compound, method, remark, result
"Ge0.84375Si0.15625/Si0.5Ge0.46875Sn0.03125 heterostructure, coherently strained to (001)-oriented Ge", ML-HSE06 + SOC, this method failed a lab check, ΔEv (Si0.15625Ge0.84375 relative to Si0.5Ge0.46875Sn0.03125) 0.18 eV
"Ga0.125In0.875As/In0.25Al0.75As0.4375Sb0.5625 heterostructure, coherently strained to (001)-oriented InP", ML-HSE06 + SOC, this method failed a lab check, ΔEv (In0.875Ga0.125As relative to In0.25Al0.75As0.4375Sb0.5625) -0.15 eV
"Ge0.65625Si0.34375/Ge0.0625Si0.9375 heterostructure, coherently strained to (001)-oriented GaAs0.5625P0.4375", ML-HSE06 + SOC, this method failed a lab check, ΔEv (Si0.34375Ge0.65625 relative to Si0.9375Ge0.0625) 0.41 eV
"Ga0.0625Al0.9375Sb/Hg0.125Zn0.875Se0.1875Te0.8125 heterostructure, coherently strained to (001)-oriented InP0.75Sb0.25", ML-HSE06 + SOC, this method failed a lab check, ΔEv (Al0.9375Ga0.0625Sb relative to Hg0.125Zn0.875Se0.1875Te0.8125) 0.43 eV
"Ga0.5625Al0.4375As/InSb0.5As0.5 heterostructure, coherently strained to (001)-oriented GaAs", ML-HSE06 + SOC, this method failed a lab check, ΔEv (Al0.4375Ga0.5625As relative to InAs0.5Sb0.5) -1.21 eV
AlAs/In0.6875Al0.1875Ga0.125As on GaP0.5Sb0.5(001), ML-HSE06 + SOC, this method failed a lab check, ΔEv (AlAs relative to In0.6875Al0.1875Ga0.125As) -0.52 eV
"Al0.75Ga0.25As0.6875Sb0.3125/InP heterostructure, coherently strained to (001)-oriented InP", ML-HSE06 + SOC, this method failed a lab check, ΔEv (Al0.75Ga0.25As0.6875Sb0.3125 relative to InP) 0.46 eV
"AlP0.125As0.875/Ga0.75Al0.25As heterostructure, coherently strained to (001)-oriented GaAs", ML-HSE06 + SOC, this method failed a lab check, ΔEv (AlAs0.875P0.125 relative to Al0.25Ga0.75As) -0.50 eV
"Al0.5625In0.4375As/In0.6875Al0.125Ga0.1875As0.5P0.5 heterostructure, coherently strained to (001)-oriented InP", ML-HSE06 + SOC, this method failed a lab check, ΔEv (In0.4375Al0.5625As relative to In0.6875Al0.125Ga0.1875As0.5P0.5) -0.04 eV
"InP0.375As0.625/Cd0.9375Mg0.0625S0.75Te0.25 heterostructure, coherently strained to (110)-oriented InP", ML-HSE06 + SOC, this method failed a lab check, ΔEv (InAs0.625P0.375 relative to Cd0.9375Mg0.0625S0.75Te0.25) 0.66 eV
"GaSb0.4375As0.5625/GaAs heterostructure, coherently strained to (001)-oriented GaAs0.375P0.625", ML-HSE06 + SOC, this method failed a lab check, ΔEv (GaAs0.5625Sb0.4375 relative to GaAs) 0.64 eV
"In0.875Al0.125As0.6875P0.3125/Ga0.625Al0.375As heterostructure, coherently strained to (001)-oriented GaAs0.3125P0.6875", ML-HSE06 + SOC, this method failed a lab check, ΔEv (In0.875Al0.125As0.6875P0.3125 relative to Al0.375Ga0.625As) 0.28 eV